Surrogate-model predictions

{"formula": "zircon (ZrSiO4)", "case": "nearest-neighbour configuration of Zn at a site normally held by Si and Ti occupying one Si site", "xc": "estimated HSE06", "binding energy (attraction positive) for Ti_Si(-1) + Zn_Si(-2) → Ti_Si–Zn_Si(-3) [eV]": -0.57}
{"formula": "wurtzite ZnO", "case": "Cu_Zn substitutional defect immediately neighbouring the C_O substitutional defect", "xc": "ML-predicted HSE06", "binding energy, neutral complex from neutral partners [eV]": 0.6}
{"formula": "diamond-cubic Ge", "sg": "Fd-3m", "case": "C at a site normally held by Ge paired with substitutional Mg on the Ge site at nearest-neighbour distance", "xc": "ML-estimated HSE06", "energy lowering upon pairing, C_Ge(0) + Mg_Ge(-2) → C_Ge–Mg_Ge(-2) [eV]": 0.76}
{"formula": "crystalline InGaZnO4, with Ga and Zn ordered in rows", "case": "Na atom at an interstitial site beside a Be atom occupying an In site", "xc": "surrogate HSE06", "fixed-charge binding energy (q = 0) [eV]": 0.86}
{"formula": "cubic Sc2O3", "case": "Te at a site normally held by O in the first coordination shell of substitutional Na on the Sc site", "xc": "ML-estimated HSE06", "neutral binding energy [eV]": 3.84}
{"formula": "zinc-blende GaP", "sg": "F-43m", "case": "B_Ga-Ga_P complex", "xc": "ML-HSE06", "binding energy (positive if they attract) (B_Ga(0) + Ga_P(+1) → B_Ga–Ga_P(+1)) [eV]": 0.73}
{"formula": "baddeleyite-type HfO2", "case": "complex of the Ni interstitial and S at a site normally held by O at nearest-neighbour separation", "xc": "ML-predicted HSE06", "equilibrium binding energy at mid-gap [eV]": 0.52}
{"formula": "zinc-blende InP", "case": "substitutional Ta on the In site immediately neighbouring the Ta_In substitutional defect", "xc": "surrogate HSE06", "binding energy (positive if they attract) (Ta_In(+1) + Ta_In(+1) → Ta_In–Ta_In(+2)) [eV]": 0.21}
{"formula": "tetragonal GeO2", "case": "Li on Ge's site next to P on Ge's site", "xc": "ML-HSE06", "binding energy (positive if they attract) (Fermi level at the valence band's top) [eV]": 0.51}
{"formula": "B3 AlAs", "case": "La in place of one Al atom next to Nb at an Al site", "xc": "ML-predicted HSE06", "binding energy of the complex formed via La_Al(0) + Nb_Al(+1) → La_Al–Nb_Al(+1) [eV]": 0.15}
{"formula": "silicon", "case": "first-neighbour pair formed by one Cl atom in an interstitial position and Ag substituting for Si", "xc": "estimated HSE06", "fixed-charge binding energy (q = +1) [eV]": 0.87}
{"formula": "2H-AlN", "case": "Sc substituting for Al next to substitutional Y on the Al sublattice", "xc": "surrogate HSE06", "neutral complex dissociation energy [eV]": -0.06}
{"formula": "bixbyite In2O3", "case": "nearest-neighbour configuration of one Fe atom in place of a host In atom and one Fe atom in place of a host In atom", "xc": "ML-HSE06", "neutral complex dissociation energy [eV]": 0.12}
{"formula": "bulk 2H-MoS2", "case": "Li on the Mo sublattice as a nearest neighbour of the F_S substitutional defect", "xc": "ML-predicted HSE06", "pair binding energy at total charge -1 [eV]": 2.24}
{"formula": "bixbyite Y2O3", "case": "Ca_Y-Zn_Y complex", "xc": "ML-predicted HSE06", "binding energy (positive if they attract) (Ca_Y(-1) + Zn_Y(-3) → Ca_Y–Zn_Y(-4)) [eV]": -0.62}
{"formula": "monoclinic Ga2O3", "case": "first-neighbour pair formed by one N atom in an interstitial position and Li at a site normally held by Ga", "xc": "ML-predicted HSE06", "binding energy (positive if they attract) (between neutral defects) [eV]": 3.52}